Surrogate-model predictions

| Formula | Theory | Remark | Work of separation [J m⁻²] |
|---|---|---|---|
| cubic Pd3Sn(100)/tetragonal Ti2N(111) stack | ML-predicted r2SCAN+rVV10 | - | 4.41 |
| wolframite-type InNbO4(110)/orthorhombic Ca2Si(011) stack | ML-predicted r2SCAN+rVV10 | - | 2.22 |
| CrB-type TaB(010)/cubic ZrRu(110) stack | ML-predicted r2SCAN+rVV10 | - | 5.03 |
| hexagonal Sc5Si3(10-10)/monoclinic Hf2Te(001) stack | ML-predicted r2SCAN+rVV10 | - | 1.93 |
| P213 CoSi(100) on Pnma Sr3SiO(010) | ML-predicted r2SCAN+rVV10 | this method failed a lab check: work of separation | 1.55 |
| cubic TiRu(110)/hexagonal WC(10-10) stack | ML-predicted r2SCAN+rVV10 | - | 5.37 |
| Fm-3m Al(100) on Fm-3m Au(111) | ML-predicted r2SCAN+rVV10 | - | 2.72 |
| cubic Yb(100)/cubic Sc4C3(100) stack | ML-predicted r2SCAN+rVV10 | this method failed a lab check: work of separation | 1.85 |
| Pm-3m LaPd3(111) on Fm-3m Ir(111) | ML-predicted r2SCAN+rVV10 | - | 3.47 |
| chalcopyrite AgAlTe2(110)/rhombohedral IrF3(10-14) stack | ML-predicted r2SCAN+rVV10 | - | 2.08 |
| γ-Mg2GeO4(110)/ReO3-type ScF3(110) stack | ML-predicted r2SCAN+rVV10 | - | 2.55 |
| monoclinic CuAl(001)/cubic Mg2Sn(110) stack | ML-predicted r2SCAN+rVV10 | this method failed a lab check: work of separation | 1.76 |